Estimates, from a fitted model

# ML-estimated ΔH_f [eV/atom]; ML-estimated hardness [gigapascals]
Sr4La6Nb4S3O32 = -3.08 4.52
Ag2AsF7 = -1.84 1.06
Cs2S2O7 = -1.91 1.27
Ag2CS3 = -0.03 0.84
Sr2Be2Co6O13 = -1.97 9.0
Y5BrO10 = -3.25 8.9
Cd2Cl5ErH2Se2 = -1.30 1.01
TiSi0.0546C0.8554 (Fm-3m) = -0.97 21.9